These calculated values have been blurred a little, so none is exact

approximate hybrid DFT (HSE06) gives the germanium–calcium complex (Ge_Zr–Ca_Zr) in monoclinic zirconium oxide a trap level Et − Ev (2-/4-) of 4.01 eV.